These calculated values have been blurred a little, so none is exact

approximate HSE06 predicts that the 1NN complex of the Al monovacancy with the N monovacancy in wurtzite AlN has a ε(-1/-2) − E_V of 2.32 eV.